A fitted model's guesses for real and hypothetical materials (not first-principles results)

At the ML-r2SCAN level, glassy Si₀.₅₃Te₀.₄Ca₀.₀₇O₁.₉₃ (remark: a learned potential made the glass) shows a dielectric constant κ (static) of 9.3. At the ML-r2SCAN level, glassy Hf₀.₅₅Ge₀.₃₇B₀.₀₈O₁.₉₆ (remark: a learned potential made the glass) shows a dielectric constant κ (static) of 12.8. According to ML-r2SCAN, amorphous B54La46 oxide (remark: a learned potential made the glass) has a dielectric constant κ (static) of 14.2. At the ML-r2SCAN level, amorphous Hf63Mo37 oxide (remark: a learned potential made the glass) shows a dielectric constant κ (static) of 16.3. At the ML-r2SCAN level, amorphous Si24H34C42 at 2.136 g/cm³ (remark: a learned potential made the glass) shows a dielectric constant κ (static) of 7.02. At the ML-r2SCAN level, glassy In₀.₅₇Nb₀.₃₉Ti₀.₀₄O₁.₉₁ (remark: a learned potential made the glass) shows a dielectric constant κ (static) of 19.7. According to ML-r2SCAN, glassy SiCaNbOxNy (Si:Ca:Nb = 52:29:19, O:N = 88:12) (remark: a learned potential made the glass) has a dielectric constant κ (static) of 9.9. According to ML-r2SCAN, glassy SiAlMgBOxNy (Si:Al:Mg:B = 61:15:13:11, O:N = 76:24) (remark: a learned potential made the glass) has a dielectric constant κ (static) of 6.14. At the ML-r2SCAN level, glassy Se₀.₈Si₀.₂ (remark: a learned potential made the glass) shows a dielectric constant κ (static) of 6.45. At the ML-r2SCAN level, amorphous Ga45Zn35Mg10Sb10 oxide (remark: a learned potential made the glass) shows a dielectric constant κ (static) of 12.3. According to ML-r2SCAN, amorphous B69La12Ca10Na9 oxide (remark: a learned potential made the glass) has a dielectric constant κ (static) of 7.8. At the ML-r2SCAN level, amorphous In55Ga18Si17Sn10 oxide (remark: a learned potential made the glass) shows a dielectric constant κ (static) of 12.9. At the ML-r2SCAN level, glassy Ge₀.₈₁Mg₀.₁₉O₁.₈₁ (remark: a learned potential made the glass) shows a dielectric constant κ (static) of 7.47. At the ML-r2SCAN level, glassy Ta₀.₅₃Ti₀.₂Zr₀.₁₇Ba₀.₁O₂.₁₆₅ (remark: a learned potential made the glass) shows a dielectric constant κ (static) of 20.4. According to ML-r2SCAN, glassy SiBOxNy (Si:B = 77:23, O:N = 81:19) (remark: a learned potential made the glass) has a dielectric constant κ (static) of 4.28. According to ML-r2SCAN, glassy As₄₇Ge₃₇Te₁₆ (remark: a learned potential made the glass) has a dielectric constant κ (static) of 22.9. At the ML-r2SCAN level, glassy Si₀.₆₂La₀.₁₆B₀.₁₄Ge₀.₀₈O₁.₈₅ (remark: a learned potential made the glass) shows a dielectric constant κ (static) of 6.58. According to ML-r2SCAN, amorphous Ge43N23In21Zn13 oxide (remark: a learned potential made the glass) has a dielectric constant κ (static) of 9.8. At the ML-r2SCAN level, glassy Zn₀.₇₄Ga₀.₁₇Si₀.₀₉O₁.₁₇₅ (remark: a learned potential made the glass) shows a dielectric constant κ (static) of 11.3. At the ML-r2SCAN level, amorphous Si53B30La17 oxide (remark: a learned potential made the glass) shows a dielectric constant κ (static) of 6.68. At the ML-r2SCAN level, glassy TiHfAlLaOxNy (Ti:Hf:Al:La = 69:14:12:5, O:N = 62:38) (remark: a learned potential made the glass) shows a dielectric constant κ (static) of 29.3. According to ML-r2SCAN, amorphous Si45Mo35Al20 oxide (remark: a learned potential made the glass) has a dielectric constant κ (static) of 6.14. At the ML-r2SCAN level, glassy SiSrOxNy (Si:Sr = 75:25, O:N = 44:56) (remark: a learned potential made the glass) shows a dielectric constant κ (static) of 9.2. At the ML-r2SCAN level, glassy As₁₉Nb₆₃Se₁₈ (remark: a learned potential made the glass) shows a dielectric constant κ (static) of 18.5.